Surrogate-model predictions (not first-principles results):

At the ML-HSE06+SOC level, the interface of InGaSb (In fraction 0.3125) with InGaSb (In fraction 0.0625) grown on InAs0.3125P0.6875(110) (remark: this method failed a lab check) shows an electron barrier from the first layer into the second of 0.12 eV.

At the ML-HSE06+SOC level, the interface of GaAsP (P fraction 0.625) with In0.6875Al0.3125As0.75Sb0.25 grown on AlP(110) (remark: this method failed a lab check) shows an electron barrier from the first layer into the second of -0.79 eV.

At the ML-HSE06+SOC level, the interface of InGaP (In fraction 0.625) with AlGaAs (Al fraction 0.9375) grown on GaP(001) (remark: this method failed a lab check) shows an electron barrier from the first layer into the second of -0.19 eV.

At the ML-HSE06+SOC level, In0.3125Ga0.6875P/Si0.9375Ge0.0625 on Si0.93Ge0.07(110) (remark: this method failed a lab check) shows an electron barrier from the first layer into the second of -0.32 eV.

According to ML-HSE06+SOC, the interface of In0.375Al0.0625Ga0.5625As with Zn0.375Cd0.625S0.3125Se0.6875 grown on InSb(001) (remark: this method failed a lab check) has an electron barrier from the first layer into the second of 0.44 eV.

At the ML-HSE06+SOC level, the interface of In0.0625Al0.5625Ga0.375As0.9375P0.0625 with InP grown on InP(110) (remark: this method failed a lab check) shows an electron barrier from the first layer into the second of -0.28 eV.

According to ML-HSE06+SOC, the interface of GaAs with In0.5Al0.4375Ga0.0625P grown on InP(001) (remark: this method failed a lab check) has an electron barrier from the first layer into the second of 0.41 eV.

At the ML-HSE06+SOC level, the interface of GaAsP (P fraction 0.1875) with InAsP (P fraction 0.25) grown on InP(001) (remark: this method failed a lab check) shows an electron barrier from the first layer into the second of -0.34 eV.